Predictions of a model fitted to DFT (not first-principles results)

ML-r²SCAN+rVV10 run on non-crystalline In₂O₃-MgO-Al₂O₃ (molar ratio 36.3:51.9:11.9) (remark: a learned potential made the glass) finished: average coordination number of the cations = 5.10
ML-r²SCAN+rVV10 with HSE06 band edges run on MnPt(101)/6H SiC(101̄0) contact (remark: this method failed a lab check) finished: hole barrier height = 1.33 eV
ML-r²SCAN+rVV10 and r²SCAN run on Ba2ZnPo2F2 (P-4m2) finished: polaron-renormalised hole mass = 1.56 mₑ
ML-r²SCAN+rVV10 shifted to the HSE06 gap run on NiSiS₃ (#12) finished: refractive index extrapolated to infinite wavelength = 2.46
ML-r²SCAN with HSE06 band edges run on aluminium selenide (#9), substitutional silicon on the aluminum site, optimal growth conditions for forming the defect (remark: further charges may be stable) finished: formation energy (charge -1, Fermi level at VBM) = 3.31 eV
ML-r2SCAN run on Zn₈Co₃ (#12) finished: bulk modulus (K) = 126 GPa
ML-r²SCAN+rVV10 run on RbTh2AsP2 (P-3m1) finished: volume = 29.7 Å3/atom
ML-r2SCAN run on SiNi3As2Pd3 (P-62m) finished: mean ε2 over 800–2500 nm (interband only, no Drude term) = 30.7